{"compound": "Fe7CrMo12O48", "space_group": "P1", "method": "ML-r²SCAN+U", "effective mass of holes [mₑ]": 29.6}
{"compound": "tetragonal calcium barium chromium oxide CaBaCr2O8", "space_group": "I-4m2, No. 119", "method": "ML-r²SCAN+U", "effective mass of holes [mₑ]": 5.0}
{"compound": "LaInH2I4", "space_group": "P-6m2", "method": "ML-r²SCAN+rVV10", "effective mass of holes [mₑ]": 1.57}
{"compound": "trigonal cadmium aluminum neptunium oxide CdAlNpO6", "space_group": "P-31c, No. 163", "method": "ML-r2SCAN", "effective mass of holes [mₑ]": 2.65}
{"compound": "trigonal In3SeF7", "space_group": "P3m1, No. 156", "method": "ML-r²SCAN+rVV10", "effective mass of holes [mₑ]": 6.0}
{"compound": "BaVTaO6", "space_group": "P312", "method": "ML-r2SCAN", "effective mass of holes [mₑ]": 1.73}
{"compound": "LiZnAsO4", "space_group": "Cmcm", "method": "ML-r2SCAN", "effective mass of holes [mₑ]": 1.85}
{"compound": "monoclinic UB6O12", "space_group": "P21/c, No. 14", "method": "ML-r²SCAN+rVV10", "effective mass of holes [mₑ]": 8.5}